formula  symmetry  case  method  result
TiCoSi  Pnma  neutral Si vacancy, Si-rich  ML-r2SCAN meta-GGA  formation energy 4.04 eV
cubic ZnS(100)/cubic Si(100), lattice match 2  -  -  ML-r²SCAN+rVV10 with HSE06 band edges  valence offset (film less substrate) -1.40 eV